Surrogate-model predictions

ML-estimated hybrid DFT (HSE06) run on InP, S substitutional on P next to C at an interstitial site (remark: shallow levels aren't counted) finished: trap level Et − Ev (3+/2+) = 0.06 eV
ML-hybrid DFT (HSE06) run on hexagonal La2O3 (P-3m1), Sr on La's site next to interstitial Be (remark: shallow levels aren't counted) finished: trap level Et − Ev (+/-) = 4.12 eV
ML-estimated hybrid DFT (HSE06) run on α-quartz GeO2 (P3121), Nb on Ge's site next to interstitial F (remark: shallow levels aren't counted) finished: trap level Et − Ev (+/0) = 0.91 eV
ML-predicted hybrid DFT (HSE06) run on GaN, Fe substitutional on Ga next to a Sr substitutional on Ga (remark: shallow levels aren't counted) finished: trap level Et − Ev (+/0) = 0.23 eV